Surrogate-model predictions for materials that may not exist (not simulated directly)

Crystal; Space group; System; Method; Remark; Result
BaPdIn; Pbcm; Pd and In on each other's sites, charge: 0; ML-DFT-r2SCAN; -; energy to exchange two nearby atoms 1.1 eV
Y6Ag8Sb2IrSe4; Cm, monoclinic; -; ML-DFT-r2SCAN; -; plasma frequency 2.2 eV
amorphous Zr0.78Al0.22O1.26N0.42; -; -; ML-DFT-r2SCAN; a learned potential made the glass; static dielectric constant 23
Nb6C5/Ge(110) contact; -; -; ML-DFT-r2SCAN; -; interface energy 1.1 J/m²
RePO5; C2/c; (010) surface; ML-DFT-r2SCAN; -; surface energy 0.7 J/m²
Li3VO4 (lithium orthovanadate); P-43m, cubic; -; ML-r2SCAN+rVV10; -; energy of formation -2.5 eV per atom
amorphous (HfO2)0.845(GeO2)0.124(La2O3)0.031; -; -; ML-r2SCAN+rVV10; a learned potential made the glass; density 8.7 g/cm³
LaZn on Ge(110); -; -; ML-DFT-r2SCAN; -; interface energy -1.5 J/m²
CoSn2; Cmce; Co and Sn on each other's sites, charge: 0; ML-DFT-r2SCAN; -; energy to exchange two nearby atoms 2.5 eV
amorphous Si0.64Y0.33W0.03O1.548N0.211; -; -; ML-r2SCAN with HSE06's shift; "a learned potential made the glass; this method failed a lab check"; predicted Tauc gap 5.1 eV
TiCoSi(11-22) slab; P-62m, hexagonal; -; an ML model of the study of adsorption in HSE06 (starting from r2SCAN's structures); -; adsorption energy of S by HSE06 -2.8 eV
Fm-3m LiI(100) on Fm-3m PbS(100); -; -; ML-r2SCAN+rVV10 with HSE06 band edges; -; valence offset (film less substrate) -1.4 eV
VNi3/BeTe(001) contact; -; -; ML-DFT-r2SCAN; -; interface energy 1.4 J/m²
monolayer WSi2N4/Sn(101) interface; -; -; ML-r2SCAN+rVV10; -; unrelaxed work of separation 0.3 J/m²
Ca4NiPt; C2/c, monoclinic; -; ML-DFT-r2SCAN; -; resistivity at 300 K 27 μΩ cm
interface of NaSbO3 with KTaO3 grown on KTaO3(001); -; -; an ML model of a dielectric-dependent hybrid + SOC; this method failed a lab check; hole barrier from the first layer into the second -0.3 eV
a-SiO2/a-HfO2 heterostructure with a ternary oxide interlayer of 50 cation% Ca and 50 cation% Sn; -; -; ML-DFT-r2SCAN; "a learned potential made the glass; this method failed a lab check; the HfO2 is largely crystalline"; threshold shift -0.47 V
Sb2TeSe5; Cmcm; -; ML-DFT-r2SCAN; -; plasma frequency 1.8 eV
KInO2; P63/mmc, hexagonal; -; ML-DFT-r2SCAN; -; hole mass 4 m_e
amorphous As43Te33Se24 (at.%); -; -; ML-r2SCAN+rVV10; a learned potential made the glass; formation energy 0.1 eV/atom
Nb3Ir/Si(100) contact, with Y segregated at the interface; -; -; ML-r2SCAN with HSE06 band edges; this method failed a lab check; electron barrier 0.3 eV
SiO2-La2O3-Sc2O3 glass (28.7 mol% La2O3 and 4.7 mol% Sc2O3, balance SiO2); -; -; ML-DFT-r2SCAN; a learned potential made the glass; predicted gap with tail states 4.5 eV
MgSnO2(OH)2; C2/m, monoclinic; -; ML-DFT-r2SCAN; -; bulk modulus 89 GPa
K4CaMg3F12; R-3m, rhombohedral; -; ML-DFT-r2SCAN; -; electronic permittivity 2.0
Sc3Cu8Rh; R-3m, rhombohedral; -; ML-DFT-r2SCAN; -; energy of formation -0.3 eV per atom
film of 3C-Ag(111) on hexagonal NbB2(10-11); -; -; ML-r2SCAN+rVV10; this method failed a lab check; work of separation 2.1 J/m²
LiSc3ON3H; C2/m, monoclinic; -; ML-DFT-HSE06; -; predicted band gap 2.5 eV
hexagonal C(0001)/orthorhombic ZnSb(100) contact; -; -; ML-r2SCAN+rVV10 with HSE06 band edges; this method failed a lab check; electron barrier 0.3 eV
a-SiO2/a-HfO2 heterostructure with a ternary oxide interlayer of 50 cation% Ba and 50 cation% Ti; -; -; ML-DFT-r2SCAN; "a learned potential made the glass; this method failed a lab check; the HfO2 is largely crystalline"; threshold shift -0.78 V
YTa4C5; I4/m, tetragonal; -; ML-DFT-PBEsol; -; predicted band gap 0.0 eV
Pt7B3(11-20) slab; P63mc, hexagonal; -; ML-DFT-r2SCAN; -; adsorption energy of H by r2SCAN -0.6 eV
amorphous (HfO2)0.91(MgO)0.09; -; -; ML-DFT-r2SCAN; a learned potential made the glass; static dielectric constant 19